Machine-learning estimates, not calculations

IrGe(001) [Pnma] grown on hafnium digermanide (010) [Cmcm] was studied in estimated r2SCAN+rVV10, where its work of separation (WoS) equals 2.94 J/m2.

Within estimated r2SCAN+rVV10, Pm-3m HoTl(110) on Fd-3m LuIr2(110) is found to have a work of separation (WoS) of 3.64 J/m2.